Rough figures, taken from calculations and perturbed at random

{"formula": "monoclinic HfO2", "case": "N on O's site next to interstitial H", "xc": "approximate HSE06", "remark": "the host may rearrange around N_O–H_i(+6); N_O–H_i(+6) may not be converged; N_O(+5) may not be converged", "pair binding energy at total charge +6 [eV]": -0.95}